Machine-learning estimates, not calculations

Task: estimate the ML-estimated r2SCAN+rVV10 result for PrHg (110) covered by YIr2 (110).
Answer: interfacial work of separation 3.31 J m-2

Q: What does ML-estimated r2SCAN+rVV10 give for the Fe (110)/MgO (001) interface (remark: this method failed a lab check: a work of adhesion's change between two substrates)?
A: The interfacial work of separation is 1.21 J m-2.

Q: What does ML-estimated r2SCAN+rVV10 give for PtSb (10-10) covered by TaAs (103)?
A: The interfacial work of separation is 0.97 J m-2.

Task: estimate the ML-estimated r2SCAN+rVV10 result for MgSiAs2 (001) covered by ZnIn2Se4 (100).
Answer: interfacial work of separation 1.03 J m-2

Q: What does ML-estimated r2SCAN+rVV10 give for Rb2O (111) covered by Pd5B2 (100) (remark: this method failed a lab check: work of separation)?
A: The interfacial work of separation is 0.67 J m-2.

Task: estimate the ML-estimated r2SCAN+rVV10 result for NbGa3 (101) covered by Ni (110).
Answer: interfacial work of separation 4.3 J m-2

Q: What does ML-estimated r2SCAN+rVV10 give for I4/mmm Gd2BiO2(101) on C2/m Ga4GeO8(001) (remark: this method failed a lab check: work of separation)?
A: The interfacial work of separation is 1.56 J m-2.

Q: What does ML-estimated r2SCAN+rVV10 give for NaRhO2 (0001) covered by MoSi2 (110) (remark: this method failed a lab check: work of separation)?
A: The interfacial work of separation is 0.91 J m-2.

Task: estimate the ML-estimated r2SCAN+rVV10 result for ZrRh3 (110) covered by Nb (110).
Answer: interfacial work of separation 4.99 J m-2

Task: estimate the ML-estimated r2SCAN+rVV10 result for Nb2GaC (0001) covered by HfIr3 (100).
Answer: interfacial work of separation 6.77 J m-2

Q: What does ML-estimated r2SCAN+rVV10 give for TiNiSn (110) covered by SiSe2 (010)?
A: The interfacial work of separation is 1.12 J m-2.

Task: estimate the ML-estimated r2SCAN+rVV10 result for Pm-3m NbO(100) on P-31m CdAs2O6(10-10) (remark: this method failed a lab check: work of separation).
Answer: interfacial work of separation 4.67 J m-2